Within ML-r2SCAN meta-GGA, Ba$_{2}$P$_{2}$Pd [C2/m, no. 12] is found to have a K$_{0}$ of 54 GPa.
AgAlS$_{4}$Zn$_{2}$ [Pmn2$_{1}$, no. 31] was studied in ML-r²SCAN+rVV10, where its K$_{0}$ equals 77 GPa.
Ni3ZnSi5 [C2/c] was studied in ML-r2SCAN meta-GGA, where its K$_{0}$ equals 163 GPa.
Ge$_{4}$Lu$_{3}$Y$_{4}$ [Immm, no. 71] was studied in ML-r2SCAN meta-GGA, where its K$_{0}$ equals 72 GPa.
Within ML-r²SCAN+rVV10, Ba$_{9}$Ca$_{3}$P$_{8}$ [Pmmn, no. 59] is found to have a K$_{0}$ of 36.3 GPa.
Within ML-r2SCAN meta-GGA, CoSb$_{2}$Sc$_{3}$ [Pnma, no. 62] is found to have a K$_{0}$ of 78 GPa.
Ag$_{15}$O$_{42}$Ta$_{14}$ [P-1, no. 2] was studied in ML-r2SCAN meta-GGA, where its K$_{0}$ equals 132 GPa.
Sr3La2Ru3O14 [C2/m] was studied in ML-r2SCAN meta-GGA, where its K$_{0}$ equals 135 GPa.
Li2Ta15Al3O20 [R-3m] was studied in ML-r2SCAN meta-GGA, where its K$_{0}$ equals 229 GPa.
Ge$_{7}$NbPPa$_{7}$Si$_{7}$ [P4/nmm, no. 129] was studied in ML-DFT (PBEsol), where its K$_{0}$ equals 129 GPa.
Fe$_{2}$GaNi$_{3}$ [R-3m, no. 166] was studied in ML-r2SCAN meta-GGA, where its K$_{0}$ equals 183 GPa.
Within ML-r²SCAN+U+rVV10, NiZrBr6 [P-31m] is found to have a K$_{0}$ of 16.5 GPa.
Within ML-r2SCAN meta-GGA, Au$_{2}$LiNbS$_{4}$ [P4$_{2}$/mnm, no. 136] is found to have a K$_{0}$ of 21.5 GPa.
Within ML-r²SCAN+rVV10, Ca$_{3}$N$_{2}$ [Pmma, no. 51] is found to have a K$_{0}$ of 72 GPa.
Re$_{4}$Sb$_{3}$ [I4/mmm, no. 139] was studied in ML-r2SCAN meta-GGA, where its K$_{0}$ equals 70 GPa.
Na3Li2Fe5Si5O20 [Pca21] was studied in ML-r²SCAN+rVV10, where its K$_{0}$ equals 67 GPa.